About these data: all values are estimated by a machine-learned model of the named method and are neither calculated nor measured. Some random noise has been added.

For H substituting for Si directly beside substitutional N on the Ge site in SiGe, ordered as zinc blende (the real alloy is random), the pair binding energy (energy of the isolated neutral defects minus that of the neutral pair) expected from estimated HSE06 is about 2.6 eV.
When a complex of the W_i defect and an extra H atom between lattice sites at nearest-neighbour separation in Ge is treated with estimated HSE06, the binding energy (energy released when two neutral defects form a neutral pair) is about 1.6 eV.
For a system consisting of the 1NN complex of a single N atom replacing Si with the Pt_Ge substitutional defect in SiGe (F-43m) (remark: all defects neutral), the estimated HSE06 defect-defect binding energy is about 1.47 eV.
If you need the total binding energy (energy released on assembling the neutral cluster from isolated neutral defects) for a vacancy whose nearest neighbours include two P and two Mg in germanium, estimated HSE06 gives 5.1 eV.
For a defect pair in zircon, ZrSiO4 with the Mo_i defect next to an extra Mn atom between lattice sites (remark: all defects neutral), the defect-pair binding energy at the estimated HSE06 level of theory is about 0.5 eV.
Estimated total vacancy-dopant binding energy for the dopant-decorated vacancy TeAs3V in Ge (remark: all defects neutral) (estimated HSE06): 7.26 eV.
With the estimated r2SCAN functional, the segregation energy (negative when the best interface site is more stable than a site inside the semiconductor) for the Ti_i defect at the Ir2Si (Co2Si type)/Si(111) interface (remark: an idealized interface) works out to -3.1 eV.
For a complex of a substitutional Ag atom and S on the C sublattice at nearest-neighbour separation in C (Fd-3m), estimated HSE06 gives the pairing energy (isolated neutral defects minus neutral pair, positive if bound) as about 2.7 eV.
Going by estimated r2SCAN, the film-substrate work of separation (including relaxation, with the impurity remaining on the surface where it is more stable) for the Pd(111)/Ta2C(01-12) (anti-CdI2 structure) interface after the addition of 13.3 atoms of H per square nanometre (remark: not checked against measurements) should be 3.2 J/m2.
